Estimates for ideal, clean interfaces

surrogate r2SCAN+rVV10 run on cubic ZrRh3(111)/α-B6O(0001) interface (remark: this method failed a lab check: work of separation) finished: separation work = 4.73 J m⁻²
surrogate r2SCAN+rVV10 run on rhombohedral NiS(02-21)/C15 ScNi2(111) interface finished: separation work = 3.59 J m⁻²
surrogate r2SCAN+rVV10 run on monoclinic ScTaO4(110)/cubic C(110) interface finished: separation work = 1.42 J m⁻²
surrogate r2SCAN+rVV10 run on hexagonal Ru(0001)/rhombohedral CaGa2As2(11-20) interface (remark: this method failed a lab check: work of separation) finished: separation work = 2.67 J m⁻²
surrogate r2SCAN+rVV10 run on B2 TiRe(100)/hexagonal YCu5(0001) interface finished: separation work = 4.06 J m⁻²
surrogate r2SCAN+rVV10 run on tetragonal AlInAs2(100) [zincblende (110)]/rhombohedral KYS2(10-14) interface finished: separation work = 0.6 J m⁻²
surrogate r2SCAN+rVV10 run on tetragonal Sn(100)/chalcopyrite CuInTe2(103) interface (remark: this method failed a lab check: work of separation) finished: separation work = 0.71 J m⁻²
surrogate r2SCAN+rVV10 run on NaCl-type ThGe(100)/tetragonal Cu2ZnGeSe4(001) interface (remark: this method failed a lab check: work of separation) finished: separation work = 1.16 J m⁻²
surrogate r2SCAN+rVV10 run on cubic V3Sb(110)/tetragonal TiAlN2(110) [rock salt (100)] interface finished: separation work = 3.53 J m⁻²
surrogate r2SCAN+rVV10 run on hexagonal NdGa2(10-11)/orthorhombic SrCO3(001) interface (remark: this method failed a lab check: work of separation) finished: separation work = 0.85 J m⁻²
surrogate r2SCAN+rVV10 run on Fm-3m VN(100) on P42/mnm CrO2(100) finished: separation work = 2.34 J m⁻²
surrogate r2SCAN+rVV10 run on rhombohedral HgIn(10-14)/cubic Cs2SnCl6(111) interface (remark: this method failed a lab check: work of separation) finished: separation work = 0.25 J m⁻²
surrogate r2SCAN+rVV10 run on tetragonal Ti2N(110)/monoclinic V2O5(001) interface (remark: this method failed a lab check: work of separation) finished: separation work = 5.18 J m⁻²
surrogate r2SCAN+rVV10 run on tetragonal Nb3B2(110)/cubic LaNi2(111) interface finished: separation work = 3.41 J m⁻²
surrogate r2SCAN+rVV10 run on cubic LaPt2(110)/cubic RbCaF3(110) interface (remark: this method failed a lab check: work of separation) finished: separation work = 1 J m⁻²
surrogate r2SCAN+rVV10 run on cubic PtAl(100)/CrB-type NiB(111) interface finished: separation work = 2.63 J m⁻²